Estimates for ideal, clean interfaces

surrogate r²SCAN+rVV10 gives CaSnF6 (11-20) deposited on t-ZrO2 (001) a work of separation of 1.54 J/m².
surrogate r²SCAN+rVV10 predicts that K3Bi (0001) deposited on Bi2Te2S (0001) has a work of separation of 0.42 J/m².
surrogate r²SCAN+rVV10 gives YGe (111) deposited on PtTe (0001) a work of separation of 1.05 J/m².
surrogate r²SCAN+rVV10 predicts that V3Sn (100) deposited on CaWO4 (101) (remark: this method failed a lab check: work of separation) has a work of separation of 1.23 J/m².
surrogate r²SCAN+rVV10 gives LaH2 (111) deposited on Ti4O5 (100) a work of separation of 2.27 J/m².
surrogate r²SCAN+rVV10 predicts that VTc (100) deposited on LaOF (100) (remark: this method failed a lab check: work of separation) has a work of separation of 1.66 J/m².
surrogate r²SCAN+rVV10 predicts that Ag (111) deposited on Y3TaO7 (100) (remark: this method failed a lab check: work of separation) has a work of separation of 0.66 J/m².
surrogate r²SCAN+rVV10 gives MgB2 (10-11) deposited on Ba2BiSbO6 (11-20) (remark: this method failed a lab check: work of separation) a work of separation of 2.5 J/m².